Task: estimate the ML-DFT-r2SCAN result for amorphous Fe64B18Cr18 (remark: a learned potential made the glass; the modulus is about 15% above a fully relaxed glass's).
Answer: Young's modulus 162 GPa

Task: estimate the ML-r2SCAN+rVV10 result for amorphous arsenic-antimony-tellurium-selenium (6 at.% As, 52 at.% Sb, 23 at.% Te and 19 at.% Se) (remark: a learned potential made the glass).
Answer: Young's modulus 24.1 GPa

Q: What does ML-r2SCAN+rVV10 give for amorphous La53Fe47 oxide (remark: a learned potential made the glass)?
A: The Young's modulus is 82 GPa.

Task: estimate the ML-r2SCAN+rVV10 result for amorphous B₂₂La₁₄Al₄O₆₀ (remark: a learned potential made the glass).
Answer: Young's modulus 70 GPa

Task: estimate the ML-r2SCAN+rVV10 result for amorphous Al₁₇.₉Ca₁₃Hf₉.₈O₅₉.₃ (remark: a learned potential made the glass).
Answer: Young's modulus 110 GPa

Task: estimate the ML-r2SCAN+rVV10 result for amorphous magnesium-niobium-tellurium-sulfur (37 at.% Mg, 13 at.% Nb, 34 at.% Te and 16 at.% S) (remark: a learned potential made the glass).
Answer: Young's modulus 43.0 GPa

Task: estimate the ML-r2SCAN+rVV10 result for amorphous Si₂₁B₉.₈Sn₄.₂O₆₅ (remark: a learned potential made the glass).
Answer: Young's modulus 52.4 GPa

Q: What does ML-DFT-r2SCAN give for amorphous cobalt-iron-aluminum-boron (37 at.% Co, 35 at.% Fe, 9 at.% Al and 19 at.% B) (remark: a learned potential made the glass; the modulus is about 15% above a fully relaxed glass's)?
A: The Young's modulus is 173 GPa.

Task: estimate the ML-r2SCAN+rVV10 result for amorphous Zr₁₆.₃Zn₁₃Mg₁₂.₆O₅₈.₂ (remark: a learned potential made the glass).
Answer: Young's modulus 121 GPa

Task: estimate the ML-r2SCAN+rVV10 result for amorphous arsenic-antimony-selenium (96 at.% As, 2 at.% Sb and 2 at.% Se) (remark: a learned potential made the glass).
Answer: Young's modulus 28.4 GPa

Task: estimate the ML-r2SCAN+rVV10 result for amorphous zirconium-arsenic (83 at.% Zr and 17 at.% As) (remark: a learned potential made the glass).
Answer: Young's modulus 91 GPa

Task: estimate the ML-r2SCAN+rVV10 result for amorphous Te₂₅.₃Ge₆.₅Zn₂.₄O₆₅.₉ (remark: a learned potential made the glass).
Answer: Young's modulus 48.4 GPa